Values estimated by a neural network for possibly hypothetical materials (not first-principles results)

1. KLiTiF6 (space group Pbcn): ML-DFT (r2SCAN) valence-band hole effective mass 22.5 m_e
2. amorphous Al54Sr43Si3 oxide: ML-DFT (r2SCAN) (remark: a learned potential made the glass) E_form -3.17 eV per atom
3. GaCa (space group Cmcm), neutral missing Ga atom (v_Ga), Ga-rich regime: ML-DFT (r2SCAN) defect formation enthalpy ΔH_f 1.49 eV
4. CuY2Ge6 (space group Fm-3m): ML-DFT (r2SCAN) predicted E_gap 0.00 eV
5. glassy zirconium hafnium lanthanum oxide (Zr0.59Hf0.28La0.13O1.935): ML-DFT (r2SCAN) (remark: a learned potential made the glass) static dielectric constant 22.9
6. Sn4NiCoCa2 (space group Amm2), (010) surface plane: ML-DFT (r2SCAN) surface energy σ 0.86 J m-2
7. Ca0.5Pb0.5Zr0.75Hf0.25O3/PbSn0.75Ti0.25O3 on SrTiO3(001): an ML model of a dielectric-dependent hybrid+SOC (remark: this method failed a lab check) E_v(Ca0.5Pb0.5Zr0.75Hf0.25O3) - E_v(PbSn0.75Ti0.25O3) 0.48 eV
8. ZnNa2SbH (space group P21/m): ML-DFT (r2SCAN) m_e* 0.50 m_e
9. two-layer TaOsS4: ML-r²SCAN+rVV10 (remark: this method failed a lab check) interlayer separation energy 0.362 J m-2
10. FeMg2As5O16 (space group P-1), (001) surface plane: ML-DFT (r2SCAN) ionization energy 7.63 eV
11. Au3AgGa16In2Ho6 (space group P1), (011) surface plane: ML-DFT (r2SCAN) E_vac − E_F 4.09 eV
12. Ge(100) covered by MgLa: ML-DFT (r2SCAN) interface energy -1.79 J m-2
13. amorphous Ge20In6Se74: ML-r²SCAN+rVV10 (remark: a learned potential made the glass) tensile modulus 15.3 GPa
14. trigonal HfS2(0001)/cubic CeO2(110) heterojunction: ML-r²SCAN+rVV10 with HSE06 band edges E_v(HfS2) - E_v(CeO2) -0.58 eV
15. RbPbF3 (space group Pm-3m), S on F's site: ML-hybrid DFT (HSE06) (remark: further charges may be stable) transition level ε(+/0) measured from the VBM 0.70 eV
16. Pt(111) on RuSi(110) (caesium chloride structure): ML-r²SCAN+rVV10 (remark: this method failed a lab check) work of separation (WoS) 4.24 J m-2